Machine-learning estimates for possibly hypothetical materials (not simulated directly).

| compound | space group | case | functional | remark | charge-state transition level (0/-) referenced to the VBM [eV] |
|---|---|---|---|---|---|
| monoclinic Bi1 Mg1 O5 V1 | No. 14 | Rh_Bi | ML-r2SCAN with HSE06 band edges | further charges may be stable | 2.67 |
| tetragonal Bi1 La1 O2 P2 Se2 | No. 99 | Zr_Bi | ML-HSE06 | further charges may be stable | 0.93 |